Estimated by a model fitted to DFT

formula & symmetry & system & functional & remark & result \\
\hline
wurtzite AlN & - & Ag on Al's site next to B on Al's site & ML-estimated HSE06 & shallow levels aren't counted & +2/+1 charge-state transition energy above the VBM 0.02 eV \\
monoclinic HfO2 & P21/c & Cd_Hf-W_Hf complex & ML-HSE06 & - & binding energy of the complex formed via Cd_Hf(-1) + W_Hf(+2) → Cd_Hf–W_Hf(+1) 0.78 eV \\
rutile SnO2 & - & Zr at a Sn site beside Mg on the Sn site & ML-HSE06 & shallow levels aren't counted & position of the -1/-2 level above the VBM 1.42 eV \\
rhombohedral LaAlO3 & - & Ge on La's site next to Mo on La's site & surrogate HSE06 & - & binding energy (positive if they attract) (Ge_La(-1) + Mo_La(-1) → Ge_La–Mo_La(-2)) 0.51 eV \\
ZB GaAs & - & Ca on the Ga site paired with a F atom occupying an As site & estimated HSE06 & - & pair binding energy for a Fermi level at mid-gap 1.8 eV \\
4H-SiC & P63mc & Cr_i defect and a vacancy on the Si sublattice on neighbouring sites & surrogate HSE06 & - & pair binding energy at total charge -1 4.74 eV \\
HfSiO4 & I41/amd & migration of interstitial Mn, zircon-type, charge +4 & surrogate r2SCAN & - & migration barrier 0.87 eV \\
bulk 2H-MoS2 & - & interstitial Cr atom and interstitial H side by side & estimated HSE06 & - & binding energy (Fermi level at mid-gap) 1.24 eV \\
Si2N2O & Cmc21 & Mn in interstitial configuration carrying total charge 0, orthorhombic & ML-r2SCAN & - & energy barrier for diffusion (excluding formation) 0.43 eV \\
zinc-blende ZnSe & - & +4 state of interstitially diffusing Ti & ML-estimated HSE06 & - & migration barrier 1.77 eV \\
monoclinic ZrO2 & P21/c & nearest-neighbour pair of Zr substituting for O and a single Co interstitial & surrogate HSE06 & shallow levels aren't counted & +3/+2 level, VBM-referenced 3.33 eV \\
silicon & - & nearest-neighbor pair of a Na_i interstitial and a bismuth atom occupying a silicon site & ML-estimated HSE06 & - & binding energy for Bi_Si(0) + Na_i(+1) → Bi_Si–Na_i(+1) -0.02 eV \\
wurtzite BeO & - & F in place of one O atom paired with substitutional N on the O sublattice & surrogate HSE06 & - & binding energy of the pair in charge state +1 0.15 eV \\
wurtzite GaN & - & Al on Ga's site next to Cu on Ga's site & ML-predicted HSE06 & - & binding energy evaluated at the conduction band's bottom 0.02 eV \\
Hf0.5Zr0.5O2 in hafnia's polar orthorhombic form, with Hf and Zr in alternate (001) planes & - & Br in place of one O atom next to a V_O vacancy & estimated HSE06 & - & binding energy, neutral complex from neutral partners 0.72 eV \\
zircon (ZrSiO4) & - & Be on Si's site next to Sr on Zr's site & surrogate HSE06 & - & energy lowering upon pairing, Be_Si(0) + Sr_Zr(0) → Be_Si–Sr_Zr(0) 1.5 eV \\
GaP & - & Ca in interstitial configuration in the +2 charge state, zinc-blende & ML-estimated HSE06 & - & rate-limiting migration barrier 1.48 eV \\
bixbyite Y2O3 & - & 1NN complex of one Zn atom in place of a host Y atom with a vacancy on the Y sublattice & estimated HSE06 & - & binding energy of the pair in charge state 0 1.36 eV \\
hexagonal La2O3 & - & Ta(i), q = +4 & surrogate r2SCAN & - & migration barrier 1.78 eV \\
β-Ga2O3 & - & Na on Ga's site next to Si on O's site & surrogate HSE06 & shallow levels aren't counted & energy of the -1/-2 transition below the conduction band bottom 0.58 eV \\
corundum (Al2O3) & - & Be on Al's site next to interstitial Li & ML-predicted HSE06 & shallow levels aren't counted & thermodynamic charge transition level (+1/0) from the valence band 0.71 eV \\
SiGe, ordered as zinc blende (the real alloy is random) & - & Cd_i carrying total charge +2 & ML-HSE06 & - & migration barrier 0.61 eV \\
fluorite CaF2 & - & complex of a single Zr atom replacing Ca and an empty F lattice site at nearest-neighbour separation & ML-estimated HSE06 & - & binding energy associated with Zr_Ca(0) + v_F(-1) → Zr_Ca–v_F(-1) 0.79 eV \\
InGaZnO4 & P2/m & B atom occupying a Zn site paired with Si in place of one Ga atom, an ordered alloy & estimated HSE06 & - & stabilization energy of the pair in B_Zn(+1) + Si_Ga(+1) → B_Zn–Si_Ga(+2) -0.1 eV \\
zinc-blende BAs & - & Br_As-Ca_B pair & estimated HSE06 & - & binding energy when E_F lies at the valence band's top 1.15 eV \\
CoSi2 & Fm-3m & Fe migration by the vacancy mechanism, fluorite-type, on Si's site, paired with a vacancy of Si & estimated r2SCAN & - & long-range migration barrier 1.84 eV \\
C54 TiSi2 & - & Zr_Si + V_Si complex & estimated r2SCAN & - & migration energy 1.73 eV \\
TiO2 & I41/amd & P migration by the vacancy mechanism, anatase, on O's site, paired with a vacancy of O, charge +1 & ML-r2SCAN & - & energy barrier for diffusion (excluding formation) 2.04 eV \\
germanium & - & complex of indium at a germanium site and a chromium interstitial & ML-estimated HSE06 & shallow levels aren't counted & ε(+1/0) referenced to the valence band edge 0.41 eV \\
diamond & - & boron at a carbon site next to fluorine substituting for carbon & estimated HSE06 & - & Fermi-level-dependent binding energy at the conduction band's bottom 0.11 eV \\
alpha-quartz SiO2 & P3221 & first-neighbour pair formed by Al at a site normally held by Si and substitutional I on the O site & ML-predicted HSE06 & - & fixed-charge binding energy for Al_Si(0) + I_O(+2) → Al_Si–I_O(+2) 2.87 eV \\
Ag & - & Au_Ag bound to a nearest-neighbour Ag vacancy, fcc & surrogate r2SCAN & - & migration barrier 0.69 eV \\